Estimates for ideal, clean interfaces

Task: estimate the ML-r2SCAN+rVV10 result for a Re(0001) coating on Al-terminated 211 MAX-structured Ta2AlC(0001) (remark: this method has passed no lab check, and failed one on pairs that react).
Answer: work of separation 4.29 J/m²

Task: estimate the ML-r2SCAN+rVV10 result for cubic Laves phase YNi2(110)/orthorhombic FeAl6(100).
Answer: work of separation 3.75 J/m²

Q: What does ML-r2SCAN+rVV10 give for tetragonal Mo5Ge3(100)/tetragonal Ta2Se(001)?
A: The work of separation is 1.07 J/m².

Task: estimate the ML-r2SCAN+rVV10 result for hcp Er(10-10)/tetragonal Ba2HfS4(001) (remark: this method failed a lab check: work of separation).
Answer: work of separation 1.19 J/m²

Q: What does ML-r2SCAN+rVV10 give for a Ti(0001) coating on TiSi-terminated Mn5Si3-structured Ti5Si3(10−11) (remark: this method has passed no lab check, and failed one on pairs that react)?
A: The work of separation is 4.03 J/m².

Task: estimate the ML-r2SCAN+rVV10 result for hexagonal CuScO2(11-22)/cubic CaS(100).
Answer: work of separation 1.66 J/m²

Q: What does ML-r2SCAN+rVV10 give for an Ir(111) coating on rock salt-structured TiC(110) (remark: this method has passed no lab check, and failed one on pairs that react)?
A: The work of separation is 5.09 J/m².

Task: estimate the ML-r2SCAN+rVV10 result for cubic FeRh(110)/eulytine-type Bi4Ge3O12(110) (remark: this method failed a lab check: work of separation).
Answer: work of separation 1.65 J/m²

Q: What does ML-r2SCAN+rVV10 give for Pnma SrNbO3(010) on Im-3 IrP3(100) (remark: this method failed a lab check: work of separation)?
A: The work of separation is 1.93 J/m².

Task: estimate the ML-r2SCAN+rVV10 result for P63/mmc SrAgP(0001) on Fm-3m CaF2(111).
Answer: work of separation 0.55 J/m²

Q: What does ML-r2SCAN+rVV10 give for orthorhombic BiTi8O7(010)/hexagonal PdTe(10-10)?
A: The work of separation is 1.17 J/m².

Task: estimate the ML-r2SCAN+rVV10 result for P21/m Nb2Se3(10-1) on P-3m1 Zr5Te6(11-20).
Answer: work of separation 0.94 J/m²

Q: What does ML-r2SCAN+rVV10 give for hexagonal Ru2B3(10-12)/rhombohedral NaInS2(10-14) (remark: this method failed a lab check: work of separation)?
A: The work of separation is 1.29 J/m².

Task: estimate the ML-r2SCAN+rVV10 result for Fm-3m Rh(110) on P6/mmm ThNi2(10-11).
Answer: work of separation 4.77 J/m²

Task: estimate the ML-r2SCAN+rVV10 result for hexagonal La(0001)/rhombohedral Th3N4(0001) (remark: this method failed a lab check: work of separation).
Answer: work of separation 1.98 J/m²

Q: What does ML-r2SCAN+rVV10 give for Pnma Bi2S3(100) on Pna21 ZnSiN2(010)?
A: The work of separation is 0.65 J/m².

Q: What does ML-r2SCAN+rVV10 give for cubic LaH2(111)/cubic BaZrO3(100) (remark: this method failed a lab check: work of separation)?
A: The work of separation is 0.99 J/m².

Q: What does ML-r2SCAN+rVV10 give for trigonal Ag2F(10-10)/antiperovskite Ti3AlC(110)?
A: The work of separation is 4.08 J/m².

Task: estimate the ML-r2SCAN+rVV10 result for t-ZrO2(100)/tetragonal NiSi3P4(100).
Answer: work of separation 0.71 J/m²

Task: estimate the ML-r2SCAN+rVV10 result for P63/mmc TaS2(0001) on P63/mmc Zr(0001).
Answer: work of separation 4.31 J/m²

Q: What does ML-r2SCAN+rVV10 give for a Mg(0001) coating on anti-CdI2-structured Ta2C(0001) (remark: this method has passed no lab check, and failed one on pairs that react)?
A: The work of separation is 3.09 J/m².

Q: What does ML-r2SCAN+rVV10 give for cubic BaMoO3(111)/tetragonal CuInS2(103) (remark: this method failed a lab check: work of separation)?
A: The work of separation is 2.44 J/m².

Q: What does ML-r2SCAN+rVV10 give for tetragonal BaMoO4(112)/cubic Cu3NbS4(100)?
A: The work of separation is 0.68 J/m².

Q: What does ML-r2SCAN+rVV10 give for cubic Mo3Ga(110)/4H-CdBr2(0001) (remark: this method failed a lab check: work of separation)?
A: The work of separation is 0.99 J/m².

Task: estimate the ML-r2SCAN+rVV10 result for cubic VN(100)/hexagonal BaAg5(0001).
Answer: work of separation 1.31 J/m²

Q: What does ML-r2SCAN+rVV10 give for a Be(0001) coating on GeO2(101) (rutile type) (remark: this method failed a lab check: a work of adhesion's change between two substrates)?
A: The work of separation is 2.33 J/m².

Q: What does ML-r2SCAN+rVV10 give for Pm-3m FeNi3(100) on R-3c IrF3(10-14) (remark: this method failed a lab check: work of separation)?
A: The work of separation is 3.24 J/m².

Task: estimate the ML-r2SCAN+rVV10 result for pyrochlore Bi2Ru2O7(110)/D88 Ti5Si3(10-10).
Answer: work of separation 4.73 J/m²

Task: estimate the ML-r2SCAN+rVV10 result for orthorhombic ScAlN2(110) [wurtzite (10-10)]/cubic BAs(110).
Answer: work of separation 2.51 J/m²

Q: What does ML-r2SCAN+rVV10 give for B2 LiTl(100)/cubic Sc4C3(110) (remark: this method failed a lab check: work of separation)?
A: The work of separation is 1.63 J/m².

Q: What does ML-r2SCAN+rVV10 give for I4/mmm Gd2BiO2(101) on P4132 Ta3Al2C(110)?
A: The work of separation is 2.16 J/m².

Task: estimate the ML-r2SCAN+rVV10 result for Ca(001) on TiAl-ended Ti3AlN(111) (antiperovskite structure) (remark: this method has passed no lab check, and failed one on pairs that react).
Answer: work of separation 1.87 J/m²